All results below come from a machine-learned surrogate that estimates what the named method would give; none is a calculation or measurement. Some random noise has been added.

The short answer is that the surrogate r2SCAN meta-GGA segregation energy (best interface site versus semiconductor bulk, negative values favour pile-up) for gold at an interstitial site at the interface between PtGa2 (fluorite type) and Ge(111) (remark: an idealized interface) is about -1.81 eV.
As for the defect in diamond-cubic germanium (Fd$\bar{3}$m) made by adding interstitial chlorine to a single N2V defect, the trapping energy (energy released when the neutral cluster binds one more neutral interstitial) with surrogate HSE06 hybrid DFT comes out at 3.63 eV.
Evaluating the bulk-to-interface segregation energy for interstitial nitrogen where Pd meets Ge(100) (remark: an idealized interface) with surrogate r2SCAN meta-GGA gives -0.9 eV.
Going by surrogate HSE06 hybrid DFT, the total cluster binding energy for a vacancy decorated with one C and two Se on adjacent substitutional sites in Ge (remark: all defects neutral) should be 4.4 eV.
With exchange and correlation described by surrogate HSE06 hybrid DFT, the total association energy (energy released when the vacancy and all dopants come together, all species neutral) for a monovacancy with one Be and one Ga substituted in its first shell in α-Ge is about 1.0 eV.
